Surrogate-model predictions

Formula; Method; Remark; Work of separation [J/m²]
P21/m HfSe3(001) on P63mc GaN(11-20); ML-r2SCAN+rVV10; -; 0.38
cubic Ba3SnO(110)/monoclinic SrGa4O7(001) interface; ML-r2SCAN+rVV10; this method failed a lab check: work of separation; 1.22
CuZn(110) deposited on LaAlO3(10−14); ML-r2SCAN+rVV10; this method failed a lab check: a work of adhesion's change between two substrates; 1.09
Fdd2 Y3Ge5(010) on Pbca HfO2(010); ML-r2SCAN+rVV10; this method failed a lab check: work of separation; 1.91
pyrite-type CuS2(100)/tetragonal PbClF(001) interface; ML-r2SCAN+rVV10; this method failed a lab check: work of separation; 0.46
cubic Cs2PbCl6(100)/orthorhombic GeAsSe(001) interface; ML-r2SCAN+rVV10; -; 0.14
Pm-3m LuPd(110) on Pm-3m RuAl(110); ML-r2SCAN+rVV10; -; 3.55
rhombohedral CuInO2(11-20)/cubic KMgF3(110) interface; ML-r2SCAN+rVV10; -; 0.58
P4132 Ta3Al2C(110) on I-42d CuInSe2(110); ML-r2SCAN+rVV10; this method failed a lab check: work of separation; 2.22
Fm-3m Pt(111) on P-62m Pt2Ge(10-10); ML-r2SCAN+rVV10; -; 3.4
P21/c MoO2(10-1) on Im-3m Cs(110); ML-r2SCAN+rVV10; -; 1.43
orthorhombic V6Si5(011)/orthorhombic KAuO2(011) interface; ML-r2SCAN+rVV10; this method failed a lab check: work of separation; 3.1
trigonal AgScSe2(10-10)/tetragonal Pr2O2Te(101) interface; ML-r2SCAN+rVV10; -; 0.88
body-centered tetragonal In(001)/cubic ScB12(100) interface; ML-r2SCAN+rVV10; -; 1.88
CsCl-type NdHg(100)/fcc Rh(111) interface; ML-r2SCAN+rVV10; -; 4.1
Sr(001) deposited on YB-terminated YB2(11−21); ML-r2SCAN+rVV10; this method has passed no lab check, and failed one on pairs that react; 1.59